Task: estimate the ML-r²SCAN result for NiPd2Si6 (space group P-3m1).
Answer: Drude plasma energy ħΩ_p 5.3 eV

Q: What does ML-r2SCAN+rVV10 with HSE06 band edges give for KAuO2(001) [Pmmm] deposited on LaSF(001) [P4/nmm]?
A: The ΔEv (KAuO2 relative to LaSF) is 1.8 eV.

Task: estimate the ML-r2SCAN+rVV10 with HSE06 band edges result for CuCrO2(1-102) [R-3m] deposited on SiO2(10-10) [P3221].
Answer: ΔEv (CuCrO2 relative to SiO2) 2.9 eV

Q: What does ML-r²SCAN give for Ca4La2InAs2N6 (space group I4/mmm)?
A: The ρ(300 K) is 59 μΩ·cm.

Task: estimate the ML-r2SCAN with HSE06 band edges result for PtBi2 in contact with SiGe(110) (remark: this method failed a lab check).
Answer: Schottky barrier to the conduction band 0.8 eV

Q: What does ML-RPBE give for a (011) slab of Ni4Ag3Sn3As7Pd12 (space group Pmm2)?
A: The E_ads(N) from RPBE is 1.3 eV.

Q: What does ML-r2SCAN and r2SCAN+rVV10 give for ordered CaTe0.75Se0.25 (space group P2/c)?
A: The high-frequency dielectric constant is 5.7.

Task: estimate the ML-r2SCAN+rVV10 with HSE06 band edges result for Ag3Sn(001) [Pmmn]/RbHgF3(110) [Pm-3m] (remark: this method failed a lab check).
Answer: Schottky barrier to the conduction band 0.3 eV

Q: What does ML-r²SCAN give for a neutral vacancy on the silicon sublattice (V_Si) in HfSi2 (hafnium disilicide) (space group Cmcm) (Si-rich)?
A: The formation energy is 0.8 eV.

Q: What does ML-r2SCAN+rVV10 give for Ir2SiS3 (space group Pc)?
A: The estimated VBM–CBM gap is 0.4 eV.

Q: What does ML-r2SCAN, quasi-harmonic to first order give for SmLu2NbV2O12 (space group C2/c)?
A: The average linear CTE at room temperature (r2SCAN) is 7 ×10⁻⁶ K⁻¹.

Q: What does ML-r2SCAN with HSE06's shift give for glassy Ti0.12Sb0.08Te0.8 (remark: a learned potential made the glass; this method failed a lab check)?
A: The estimated optical band gap Eg from the Tauc plot is 0.7 eV.